# Neural-network predictions for known or invented materials

At the ML-hybrid DFT (HSE06) level, CsGeS3 (C2/m) shows a high-frequency polarizability α∞ of 19 Å³ per formula unit. At the ML-hybrid DFT (HSE06) level, Ba2O6Rb2U (C2/m, monoclinic) shows a predicted spin-orbit-corrected direct band-gap energy of 3.9 eV. At the ML-DFT (r2SCAN) level, MnRu4YZn2 (P4/mmm, tetragonal) shows an electronic density of states at the Fermi level N(EF) of 0.8 per eV per atom. At the ML-r2SCAN+rVV10 level, AlGe2Te (I-42d, tetragonal) shows an elastic constant C44 of 24 GPa. According to ML-r2SCAN+rVV10, a SnO2(100)/Na2Te(110) junction has a minimum interfacial distance of 2.2 Å. According to ML-DFT (r2SCAN), GaNiY2 (Amm2, orthorhombic) has an ε2^inter(1 eV) of 37. According to ML-DFT (r2SCAN), CaY3Zn8Ge4 (Pnma) has a dip reflectivity R_dip of 51 %. According to ML-DFT (r2SCAN), CaGe2O5 (P3m1, trigonal) has an intensity of the strongest IR band of 1266 km/mol.